A fitted model's guesses (not calculations).

We ran ML-r2SCAN+rVV10 on Sn$_{2}$H$_{2}$S$_{3}$ (#114) and found that its formation energy is -0.27 eV/atom.

When Ni$_{5}$N (#189) is calculated with ML-r²SCAN, the formation energy is 0.08 eV/atom.